Rough figures, taken from calculations and perturbed at random

Formula  Symmetry  System  Theory  Remark  Result
zinc-blende AlAs  -  diffusion of interstitial Hf, q=+1, unpaired electrons: 3  approximate r²SCAN  If the spin changes on the way, to 1 unpaired electrons, the barrier in r2SCAN could be as low as 1.39 eV  Em (3D) 2.79 eV
bulk 2H-WSe2  -  diffusion of interstitial Al, q=+1  approximate r²SCAN  -  energy barrier for migration within the (0 0 1) plane 1.84 eV
zinc-blende ZnTe  -  vacancy-assisted diffusion of substitutional Cl on Te sites, q=+3  approximate r²SCAN  The guest and the vacancy have formal charges of one sign, so they may repel, and be kept together only by the definition; The lowest form's or the saddle's largest moves, in the smaller cell and then in HSE06, add up to over 0.8 Å, so HSE06's value is less sure  Em (3D) 1.58 eV
zinc-blende BN  -  diffusion of interstitial K, q=+1  approximate r²SCAN  -  Em (3D) 1.25 eV
La2O3  P-3m1  W migration by the interstitial mechanism, hexagonal, charge +6  approximate r²SCAN  -  energy barrier for migration within the (0 0 1) plane 1.66 eV
GaN  P63mc  As migration by the interstitial mechanism, wurtzite, charge +3  approximate r²SCAN  -  energy barrier for migration within the (0 0 1) plane 0.79 eV
cuprite Cu2O  -  diffusion of interstitial P, q=-1  approximate r²SCAN  1 of the search's elastic bands or relaxations gave no result, which could hide a lower path; In r2SCAN the search met a form with two or more host atoms on other elements' sites, 1.6 eV under the path's top; The lowest form's or the saddle's largest moves, in the smaller cell and then in HSE06, add up to over 0.8 Å, so HSE06's value is less sure  Em (3D) 1.43 eV
ordered ferroelectric ZrHfO4  -  diffusion of interstitial Br, q=-1  approximate r²SCAN  In r2SCAN a form with the displaced host atom further from the guest, or the host further rearranged, lies up to 0.6 eV below the lowest compact form  ΔEm ([1 0 0] direction) 1.3 eV
wurtzite AlN  -  diffusion of interstitial Cr, q=0  approximate r²SCAN  At the highest saddle the closed shell isn't the lowest electronic state; If the spin changes on the way, to 4 unpaired electrons, the barrier in r2SCAN could be as low as 1.31 eV; If the spin changes on the way, to 4 unpaired electrons, the barrier in HSE06 could be as low as 1.23 eV; If the spin changes on the way, to 2 unpaired electrons, the barrier in r2SCAN in the smaller cell could be as low as 1.58 eV  energy barrier for migration within the (0 0 1) plane 3.03 eV
zinc-blende CdTe  -  vacancy-assisted diffusion of substitutional Ni on Cd sites, q=-2, unpaired electrons: 2  approximate r²SCAN  -  Em (3D) 0.64 eV
SiC  F-43m  Sb migration by the interstitial mechanism, 3C, charge +3  approximate r²SCAN  r2SCAN's barrier changed by -0.59 eV from the smaller supercell to the larger, so it may not be converged in the cell's size; In r2SCAN a form with the displaced host atom further from the guest, or the host further rearranged, lies up to 0.5 eV below the lowest compact form  Em (3D) 3.38 eV
TiC  Fm-3m  Co migration by the vacancy mechanism, rock-salt, on Ti's site, paired with a vacancy of Ti  approximate r²SCAN  The search reached its limit of time before it had tried every likely hop, so a lower path is likelier than usual; The C atoms round a vacancy of Ti can bond to each other in many ways, of which a search meets only some  Em (3D) 6.33 eV
TiO2  P42/mnm  S migration by the vacancy mechanism, rutile, on O's site, paired with a vacancy of O, charge +2  approximate r²SCAN  -  energy barrier for migration within the (0 0 1) plane 1.67 eV
rutile GeO2  -  vacancy-assisted diffusion of substitutional Al on Ge sites, q=-5  approximate HSE06  The guest and the vacancy have formal charges of one sign, so they may repel, and be kept together only by the definition  ΔEm ([1 -1 0] direction) 1.96 eV
rock-salt ZrN  -  vacancy-assisted diffusion of substitutional Ge on Zr sites  approximate r²SCAN  -  Em (3D) 2.92 eV
GaSb  F-43m  Si migration by the interstitial mechanism, zinc-blende, charge 0  approximate HSE06  -  Em (3D) 0.23 eV
zircon-type ZrSiO4  -  vacancy-assisted diffusion of substitutional Cl on O sites, q=+1  approximate HSE06  At the highest saddle the closed shell isn't the lowest electronic state  Em (3D) 4.23 eV
ordered zinc-blende SiGe  -  diffusion of interstitial Cu, q=+1  approximate r²SCAN  The lowest form's or the saddle's largest moves, in the smaller cell and then in HSE06, add up to over 0.8 Å, so HSE06's value is less sure  Em (3D) 0.49 eV
Si2N2O  Cmc21  Pd migration by the interstitial mechanism, orthorhombic, charge +1, unpaired electrons: 1  approximate HSE06  -  ΔEm ([0 0 1] direction) 0.25 eV
bixbyite Y2O3  -  diffusion of interstitial B, q=+3  approximate r²SCAN  -  Em (3D) 1.84 eV
corundum Al2O3  -  vacancy-assisted diffusion of substitutional In on Al sites, q=-3  approximate HSE06  -  Em (3D) 2.58 eV